Every entry in this file is a machine-learned estimate of what the listed functional would return, not a calculated or measured result. Some random noise has been added.

For the binding energy (positive if they attract) (between neutral defects) of the Au_W-F_Se associate in 2H-WSe2, estimated HSE06 yields about 2.1 eV.
The interfacial work of separation obtained with estimated r²SCAN for the interface between In(101) and TaN(10-10) (tungsten carbide structure) containing N at a coverage of 0.83 ML (remark: not checked against measurements) is 0.4 J m-2.
If you need the solute segregation energy (energy with the dopant at its preferred interface site less that with it in the semiconductor) for a single F interstitial at the interface that Ge(110) forms with VSi2 (remark: an idealized interface), estimated r²SCAN gives -0.8 eV.
According to estimated HSE06, the association energy (neutral pair from neutral constituents, energy cost of separating the pair) for a bromine–molybdenum defect pair (Br_O–Mo_Sc) in C-type scandia equals 0.19 eV.
